{"formula": "orthorhombic Sc6Ru5Si", "sg": "No. 65", "case": "Si–Sc exchange defect, charge: 0", "xc": "ML-r2SCAN", "energy to exchange two nearby atoms [eV]": 1.51}
{"formula": "Rb5Ag10As3O12F6", "sg": "Amm2", "xc": "ML-r2SCAN", "static dielectric constant": 9.2}
{"formula": "orthorhombic NaGa3H8", "sg": "No. 59", "case": "(010) surface", "xc": "ML-r2SCAN+rVV10", "ionization potential [eV]": 6.44}
{"formula": "Pd(111) on NaTaO3(001) (orthorhombic perovskite structure)", "xc": "ML-r2SCAN+rVV10 with HSE06 band edges", "electron barrier [eV]": 0.81}